Rough figures, taken from calculations and perturbed at random

[approximate DFT-HSE06] 3C-silicon carbide [F-43m], Vac_C-mediated N_C diffusion, q = +1: migration barrier in all three dimensions = 4 eV
[approximate DFT-HSE06] polar orthorhombic hafnium oxide [Pca21], Ta-for-Hf substitution (Ta_Hf) (remark: some electrons of Ta_Hf(-3) may be the host's own): transition level (-/3-) above E_v = 5.12 eV
[approximate DFT-HSE06] bixbyite yttrium oxide, Si–N defect pair (Si_Y–N_O): transition level (4+/3+) above E_v = 1.61 eV
[approximate DFT-HSE06] silicon-I, H–Pt defect pair (H_i–Pt_Si): complex binding energy (energy cost of separating the pair) for Pt_Si^{0} + H_i^{-} -> (Pt_Si–H_i)^{-} = 1.9 eV
[approximate DFT-HSE06] alpha-alumina [R-3c], C–C defect pair (C_O–C_Al) (remark: a level of C_Al–C_O may be missing): complex binding energy (energy cost of separating the pair) for neutral defects = 4.77 eV
[approximate DFT-HSE06] monoclinic gallium oxide, Mg–F defect pair (Mg_Ga–F_O): complex binding energy (energy cost of separating the pair) for neutral defects = 4.32 eV
[approximate DFT-r2SCAN] zircon-type ZrSiO4 [I41/amd], Sn interstitial migration, q = 0: migration energy barrier along the [0 0 1] direction = 0.76 eV
[approximate DFT-HSE06] bixbyite indium oxide [Ia-3], O–Si defect pair (O_i–Si_In): double donor level (2+/+) below E_c = 2.52 eV